Calculated results with some random noise added

[approximate HSE06] MgO (space group Fm-3m), substitutional N on the O site as a nearest neighbour of the Mg vacancy (remark: N_O–v_Mg can rearrange into a lower defect): association energy for N_O(+1) + v_Mg(-2) → N_O–v_Mg(-1) = 1.73 eV
[approximate HSE06] polar orthorhombic HfO2, Si at a site normally held by Hf and Ta occupying one Hf site on neighbouring sites: (+2/+1) level measured from the valence band maximum = 1.15 eV